The following values are all machine-learning estimates of the named functional's results, rather than calculations or measurements. Some random noise has been added.

ML-r2SCAN work of separation (relaxed, with the impurity staying on whichever surface gives the lower energy) for the Bi(0001)/NiSi(011) (MnP structure) junction incorporating 1.3e15 Cl atoms per square centimetre (remark: not checked against measurements): 0.5 J/m2.
When the nearest-neighbour pair of F at an interstitial site and one Cl atom in place of a host Te atom in CdTe (F-43m) is treated with ML-HSE06, the pairing energy (isolated neutral defects minus neutral pair, positive if bound) is 2.1 eV.
Method: ML-HSE06; property: binding energy (drop in energy from two distant neutral defects to one neutral pair); structure: the 1NN complex of the Sb_P substitutional defect with one Si atom in place of a host P atom in InP; value: about 0.3 eV.
Modelling a pair of adjacent defects in cuprite Cu2O comprising Bi at a site normally held by O and the Au interstitial with ML-HSE06, one finds that the pairing energy (isolated neutral defects minus neutral pair, positive if bound) is 1.2 eV.
Here the pair binding strength (energy by which the neutral pair lies below its separate neutral constituents) for an extra vanadium atom between lattice sites with the S_O substitutional defect as its nearest neighbour in β-Ga2O3 is given by ML-HSE06 as about -0.2 eV.
